Predictions of a model fitted to DFT (not simulated directly).

When RuScSi2 [No. 62] is calculated with ML-r²SCAN, the DFT+SOC formation energy is -0.79 eV/atom.

We ran ML-r²SCAN on Sn4AgRh2 [No. 166] and found that its maximum ρλ over the transport axes is 31.3 ×10⁻¹⁶ Ω m².

We ran ML-r2SCAN+rVV10 on AcKSeS [No. 160] and found that its in-plane electron effective mass m*ab is 0.58 m_0.

We ran ML-HSE on SbTe2Br4 [No. 2] and found that its predicted direct gap Eg^dir is 1.46 eV.

When Zr2Rb4Se3S3 [No. 63] is calculated with ML-r2SCAN+rVV10, the predicted minimum direct band gap with spin-orbit coupling is 1.73 eV.

We ran ML-r²SCAN on Nb7Nd6Li8GeP8 [No. 5] and found that its spectral extent of optical hyperbolicity is 0.000 eV.

We ran ML-r²SCAN on BaMgAu2In [I-4m2] and found that its plasmonic figure of merit −ε′/ε″ at 633 nm is 1.03.

When C8H30N4O12P4 [P-1] is calculated with ML-r2SCAN + SOC, the valence-band spin splitting is 0.00 meV.